Estimates for ideal, clean interfaces

crystal & method & W$_{sep}$ [J m-2] \\
\hline
cubic ZrO$_2$(110) on hexagonal CdSe(11$\bar{2}$0) & ML-estimated r²SCAN+rVV10 & 0.6 \\
NbSe$_2$(0001) on Mg(10$\bar{1}$1) & ML-estimated r²SCAN+rVV10 & 1.48 \\